Estimates, from a fitted model

For each compound: ML-estimated fundamental gap [eV]; ML-estimated melting point [kelvin]; ML-estimated static dielectric constant; ML-estimated bulk modulus K [gigapascals]
Cl2Li5PS4 3.8, 910, 7.6, 28
AgAlMo2O8 3.1, 1200, 8.6, 76
Y0.97Dy0.03VO4 3.8, 2100, 10.5, 130
OsSF 1.3, 1300, 11.0, 120
InRbTe2 1.9, 1000, 9.8, 17
AlS9SbTb4 2.2, 1500, 18.1, 66
Be2Lu2O7Ti 3.9, 2000, 19.0, 160
Mo0.98S0.02O3 3.0, 1000, 17.8, 49
Ag2Se4W [I-42m] 1.6, 800, 7.8, 18
CsHgSbTe3 1.0, 750, 18.8, 16
W0.99V0.01Se2 1.5, 1600, 12.5, 50
Na0.4Ag0.6Sb 0.56, 750, 23.6, 37
O16Rb2Se3W3 3.6, 1000, 18.1, 41
N0.7Ti0.3C 2.0, 1300, 11.6, 59
Cs2HgS2 3.3, 890, 7.8, 16
Dy4Ge2Te3O7 1.8, 1700, 16.5, 90